These notes report only estimates from a machine-learned model of what the named methods would give, not calculations or measurements. Some random noise has been added.

For SiGe (F-43m) containing the Li interstitial and Ni occupying one Ge site as nearest neighbours, we find the estimated HSE06 defect-pair binding energy (all species neutral, positive for attraction) to be 1.6 eV.
In the case of the first-neighbour pair formed by the Mg_Si substitutional defect and substitutional Ta on the Ge site in SiGe, ordered as zinc blende (the real alloy is random), the defect-pair binding energy (all species neutral, positive for attraction) from estimated HSE06 is 1.8 eV.
Checked the estimated HSE06 stepwise interstitial binding energy for the complex formed when an interstitial Pd atom joins a single Al2V defect in Ge (remark: all defects neutral) and got 3.1 eV.
Estimated HSE06 puts the trapping energy (energy released when the neutral cluster binds one more neutral interstitial) for Si containing a single C interstitial attached to a single Sn4V defect at 3.8 eV.
The estimated HSE06 prediction for the interstitial binding energy (relative to the existing neutral cluster and a distant neutral interstitial, positive if bound) of a dopant-vacancy complex of composition SeV in germanium with an extra H atom between lattice sites attached is 2.2 eV.
With exchange and correlation described by estimated HSE06, the total binding energy (energy released on assembling the neutral cluster from isolated neutral defects) for the dopant-decorated vacancy N2B2V in germanium is 4.1 eV.
Estimated HSE06 pair stabilization energy (energy saved by combining two neutral defects into a neutral complex) for Na substituting for Si and the Au-on-Si substitution side by side in SiGe (F-43m): about 1.09 eV.
For the complex formed when an extra H atom between lattice sites joins the dopant-decorated vacancy Sb4V in silicon, the trapping energy (energy released when the neutral cluster binds one more neutral interstitial) at the estimated HSE06 level of theory is about 1.56 eV.
Modelling the defect in Si (Fd-3m) made by adding a single Li interstitial to a single SV defect (remark: all defects neutral) with estimated HSE06, one finds that the interstitial trapping energy is 1.8 eV.
